Machine-learning estimates, not calculations

* alpha-Al₂O₃ [#167], complex formed by the Cl interstitial and Si replacing Al: surrogate HSE06 (remark: shallow levels aren't counted) (+/0) defect level above the top of the valence band 4.04 eV
* ordered Hf₀.₅Zr₀.₅O₂ [#7], complex formed by Y replacing Zr and In replacing Zr, ordered alloy: ML-HSE06 association energy for (In_Zr-Y_Zr)⁰ from In_Zr⁰ + Y_Zr⁰ (isolated defects minus complex) 0.79 eV
* Si3N4 [P63/m], Cr migration by the interstitial mechanism, β-phase, charge 0: ML-predicted r2SCAN migration barrier 0.42 eV
* 4H-SiC, complex formed by the Ni interstitial and F replacing C: estimated HSE06 (remark: shallow levels aren't counted) (3+/2+) defect level above the top of the valence band 0.73 eV
* β-Ga₂O₃, complex formed by the vanadium interstitial and Cl replacing O: surrogate HSE06 association energy for (Cl_O-vanadiumᵢ)⁺ from Cl_O⁺ + vanadiumᵢ⁰ (isolated defects minus complex) 0.04 eV
* sinoite (Si₂N₂O), complex formed by Cl replacing N and Al replacing Si: estimated HSE06 association energy for (Al_Si-Cl_N)³⁻ from Al_Si⁻ + Cl_N²⁻ (isolated defects minus complex) -0.83 eV
* cubic In₂O₃, complex formed by the Li interstitial and Si replacing In: ML-predicted HSE06 association energy for neutral pair from neutral constituents (isolated defects minus complex) 0.1 eV
* rutile SnO2 [P42/mnm], Ga on Sn's site next to Mo on Sn's site: ML-HSE06 association energy for Fermi energy at mid-gap (isolated defects minus complex) 1.07 eV
* Si, complex formed by the vanadium interstitial and substitutional Pd: ML-HSE06 (remark: shallow levels aren't counted) (0/-) defect level above the top of the valence band 0.93 eV
* Ga1 Sb1, migration of the Au interstitial, +1 charge state: ML-HSE06 migration barrier 0.33 eV
* MgO [Fm-3m], Zn on Mg's site next to Zn on Mg's site: ML-estimated HSE06 association energy for (Zn_Mg-Zn_Mg)⁺ from Zn_Mg⁰ + Zn_Mg⁺ (isolated defects minus complex) 0.26 eV
* Ga1 N1, complex formed by Mn replacing Ga and La replacing Ga: ML-estimated HSE06 (remark: shallow levels aren't counted) (0/-) defect level above the top of the valence band 1.84 eV
* α-quartz GeO₂, complex formed by S replacing O and La replacing Ge: estimated HSE06 association energy for (La_Ge-S_O)⁺ from La_Ge⁰ + S_O⁺ (isolated defects minus complex) 2.52 eV
* Ge, complex formed by the Be interstitial and substitutional Au: ML-estimated HSE06 (remark: shallow levels aren't counted) (0/-) defect level above the top of the valence band 0.38 eV
* B1 N1 [#216], complex formed by the Mn interstitial and a B vacancy defect: ML-predicted HSE06 (remark: shallow levels aren't counted) (-/2-) defect level above the top of the valence band 3.8 eV
* tetragonal SrTiO₃ [#140], complex formed by Ta replacing Sr and Nb replacing Ti: ML-estimated HSE06 association energy for (Nb_Ti-Ta_Sr)²⁺ from Nb_Ti⁺ + Ta_Sr⁺ (isolated defects minus complex) -0.04 eV
* polar orthorhombic HfO₂ [#29], complex formed by Ti replacing Hf and Ta replacing Hf: surrogate HSE06 association energy for (Ta_Hf-Ti_Hf)²⁻ from Ta_Hf⁻ + Ti_Hf⁻ (isolated defects minus complex) 0.12 eV
* bulk 2H-WSe₂, migration of the Ti interstitial, +2 charge state: ML-r2SCAN migration barrier 1.44 eV
* bixbyite Y₂O₃, complex formed by the N interstitial and the H interstitial: ML-HSE06 association energy for Fermi energy at mid-gap (isolated defects minus complex) 1.07 eV
* Ga1 P1, complex formed by Y replacing Ga and O replacing P: estimated HSE06 association energy for (O_P-Y_Ga)⁺ from O_P⁺ + Y_Ga⁰ (isolated defects minus complex) 0.97 eV
* CuAu-I ordered In₀.₅Ga₀.₅As [#115], complex formed by Hf replacing In and Al replacing In, ordered alloy: ML-HSE06 association energy for neutral pair from neutral constituents (isolated defects minus complex) -0.05 eV
* wurtzite AlN [P63mc], Li on Al's site next to P on Al's site: ML-estimated HSE06 association energy for (Li_Al-P_Al)⁰ from Li_Al²⁻ + P_Al²⁺ (isolated defects minus complex) 2.38 eV
* ZnTe [F-43m], O migration by the vacancy mechanism, zinc-blende, on Te's site, paired with a vacancy of Te, charge 0: ML-predicted r2SCAN migration barrier 2.02 eV
* ZrO2 [P42/nmc], As migration by the vacancy mechanism, tetragonal, on O's site, paired with a vacancy of O, charge +1: surrogate r2SCAN migration barrier 1.98 eV